crystal & symmetry & theory & remark & result \\
\hline
monoclinic Ag$_2$Pd$_3$Rh$_3$Sr$_2$ & Cc, No. 9 & ML-r2SCAN & - & interband ε$_2$ at 0.5 eV 70 \\
rhombohedral CrPt$_9$Si$_2$ & R-3m, No. 166 & ML-r2SCAN & - & current spin polarization -3 % \\
MgCaGeF6 & P312 & ML-r2SCAN & - & A^U 1.36 \\
monoclinic O$_8$P$_2$Rb$_3$Sm & P2$_1$/m, No. 11 & ML-r2SCAN shifted to the HSE06 gap & 4f levels left out & predicted E$_{onset}$ − E$_g$ 0.479 eV \\
monoclinic CsCu$_2$F$_2$H$_3$O$_8$P$_2$ & C2/m, No. 12 & ML-r2SCAN+U & - & magnetization 0.028 T \\
Ca2Ni7GaZr3 & I-4m2 & ML-r2SCAN & - & reflectance at a wavelength of 650 nm 55.7 % \\
cubic CNi$_2$Ta$_4$ & Fd-3m, No. 227 & ML-r2SCAN & - & T$_{vis}$ of a 10 nm film 21.0 % \\
rhombohedral GeS$_{12}$Si$_3$Y$_{16}$ & R-3m, No. 166 & ML-r2SCAN+rVV10 & - & absorption cross section per unit volume of a small sphere in water from 700 to 1350 nm 19.0 μm²/μm³ \\